Estimated by a model fitted to DFT

Nb3Ge(100) deposited on TiAl3(001)
functional: surrogate r²SCAN+rVV10
work of separation: 3.4 J m⁻²

NbBO4(110) deposited on GaF3(11-20)
functional: surrogate r²SCAN+rVV10
work of separation: 1.6 J m⁻²

Ti3InN(100) deposited on TiSe(10-10)
functional: surrogate r²SCAN+rVV10
work of separation: 2.1 J m⁻²

Pt(111) deposited on LiI(110)
functional: surrogate r²SCAN+rVV10
remark: this method failed a lab check: work of separation
work of separation: 0.9 J m⁻²

AlAs(110) deposited on Cu2CdSnS4(001)
functional: surrogate r²SCAN+rVV10
work of separation: 0.5 J m⁻²

NbGa3(001) deposited on GaAs(100)
functional: surrogate r²SCAN+rVV10
remark: this method failed a lab check: work of separation
work of separation: 1.7 J m⁻²

Pnma NdGaO3(001) on Pm-3m TlBr(110)
functional: surrogate r²SCAN+rVV10
work of separation: 0.9 J m⁻²

Pm-3n V3Sn(100) on P63/mmc V2GaC(0001)
functional: surrogate r²SCAN+rVV10
work of separation: 4.6 J m⁻²

NiAl(110) deposited on TlBiS2(10-14)
functional: surrogate r²SCAN+rVV10
remark: this method failed a lab check: work of separation
work of separation: 1.3 J m⁻²

R-3m Pt3Te4(0001) on Pm-3m MgAu(111)
functional: surrogate r²SCAN+rVV10
work of separation: 1 J m⁻²

Cu2GeTe3(101) deposited on Ni3P(110)
functional: surrogate r²SCAN+rVV10
work of separation: 1.6 J m⁻²

Cmcm VB(010) on Fm-3m LaBi(100)
functional: surrogate r²SCAN+rVV10
work of separation: 2.1 J m⁻²

Li2CN2(101) deposited on Ag2O3(010)
functional: surrogate r²SCAN+rVV10
work of separation: 1.7 J m⁻²

Ce(111)/NaCl(001) (rock salt type) interface
functional: surrogate r²SCAN+rVV10
remark: this method failed a lab check: a work of adhesion's change between two substrates
work of separation: 0.5 J m⁻²

Zr2Se(100) deposited on Ac2O3(01-11)
functional: surrogate r²SCAN+rVV10
remark: this method failed a lab check: work of separation
work of separation: 1 J m⁻²

MgAu(110) deposited on Mo2N(001)
functional: surrogate r²SCAN+rVV10
work of separation: 2.2 J m⁻²

Pnma CaTiO3(010) on I41/a SrWO4(001)
functional: surrogate r²SCAN+rVV10
work of separation: 1.4 J m⁻²

RbLaO2(0001) deposited on SrMg2N2(0001)
functional: surrogate r²SCAN+rVV10
work of separation: 0.3 J m⁻²

Ni3Sn4(001) deposited on AgInO2(01-12)
functional: surrogate r²SCAN+rVV10
remark: this method failed a lab check: work of separation
work of separation: 1.2 J m⁻²

Se(10-10) deposited on B6P(10-11)
functional: surrogate r²SCAN+rVV10
work of separation: 2.4 J m⁻²

Ti3O(10-10) deposited on PrMg2(111)
functional: surrogate r²SCAN+rVV10
work of separation: 2.3 J m⁻²

P213 PdGa(100) on P63/mmc Zr2InN(10-10)
functional: surrogate r²SCAN+rVV10
work of separation: 1.8 J m⁻²

Pm-3n Mo3Si(111) on P213 PdGa(100)
functional: surrogate r²SCAN+rVV10
work of separation: 3.4 J m⁻²

Mo2N(100) deposited on CoAl(110)
functional: surrogate r²SCAN+rVV10
work of separation: 3.6 J m⁻²